Surrogate-model predictions

- P63/mcm Sc5Si3(0001) on Cmc21 Rb2Se3(110): ML-estimated r²SCAN+rVV10 (remark: this method failed a lab check: work of separation) work of separation W_sep 2.89 J m⁻²